## monoclinic NpTi3Co2P4Rh4 [Pm, No. 6]
ML-DFT (r2SCAN) results
predicted band gap: 0.00 eV

## rhombohedral intermetallic Cr3Sn2 [R-3m, No. 166]
ML-DFT (r2SCAN) results
predicted band gap: 0.00 eV

## trigonal SrCaThPo4 [P-3m1, No. 164]
ML-DFT (r2SCAN) results
predicted band gap: 1.50 eV

## monoclinic potassium iron oxide (KFe2O3) [C2/c, No. 15]
ML-DFT (r2SCAN) results
predicted band gap: 0.54 eV